Neural-network predictions for possibly hypothetical materials (not simulated directly):

At the ML-r2SCAN+rVV10 level, amorphous BSiMgOxNy (B:Si:Mg = 56:22:22, O:N = 28:72) (remark: a learned potential made the glass) shows an energy of formation of -1.5 eV/atom. At the ML-DFT (r2SCAN) level, amorphous Nb₇W₈₇Zr₆ (remark: a learned potential made the glass) shows an energy of formation of 0.4 eV/atom. At the ML-r2SCAN+rVV10 level, amorphous Si42B58 at 1.956 g/cm³ (remark: a learned potential made the glass) shows an energy of formation of 0.4 eV/atom. According to ML-r2SCAN+rVV10, amorphous H₃₁Mo₅₉Si₁₀ (2.470 g/cc) (remark: a learned potential made the glass) has an energy of formation of 0.2 eV/atom. At the ML-DFT (r2SCAN) level, amorphous Fe84B10P6 (remark: a learned potential made the glass) shows an energy of formation of 0.0 eV/atom. At the ML-r2SCAN+rVV10 level, amorphous Si₀.₇₆Y₀.₁₈K₀.₀₆O₁.₈₂ (remark: a learned potential made the glass) shows an energy of formation of -3.1 eV/atom. According to ML-r2SCAN+rVV10, amorphous S17Ge40Se43 (remark: a learned potential made the glass) has an energy of formation of -0.2 eV/atom. At the ML-r2SCAN+rVV10 level, amorphous Si45Co31Al24 oxynitride with 47% N (remark: a learned potential made the glass) shows an energy of formation of -1.8 eV/atom. At the ML-r2SCAN+rVV10 level, amorphous Ge₅₄Sb₁₅Se₁₆Zr₁₅ (remark: a learned potential made the glass) shows an energy of formation of -0.2 eV/atom. According to ML-DFT (r2SCAN), amorphous Co₉₃Hf₇ (remark: a learned potential made the glass) has an energy of formation of 0.0 eV/atom. At the ML-DFT (r2SCAN) level, amorphous B₂₅Te₆₀Ti₁₅ (remark: a learned potential made the glass) shows an energy of formation of -0.2 eV/atom. According to ML-r2SCAN+rVV10, amorphous Ta16Se64Ag20 (remark: a learned potential made the glass) has an energy of formation of -0.4 eV/atom. According to ML-r2SCAN+rVV10, amorphous Ge₀.₅₇B₀.₂₅Na₀.₁₈O₁.₆₀₅ (remark: a learned potential made the glass) has an energy of formation of -2.0 eV/atom. At the ML-r2SCAN+rVV10 level, amorphous Ga76In12Si12 oxide (remark: a learned potential made the glass) shows an energy of formation of -2.1 eV/atom. According to ML-r2SCAN+rVV10, amorphous Ta₀.₅₅Hf₀.₃₂Ga₀.₁₃O₂.₂₁ (remark: a learned potential made the glass) has an energy of formation of -3.1 eV/atom. At the ML-r2SCAN+rVV10 level, amorphous B₀.₅₅Y₀.₂₃Si₀.₂₂O₁.₆₁ (remark: a learned potential made the glass) shows an energy of formation of -3.0 eV/atom.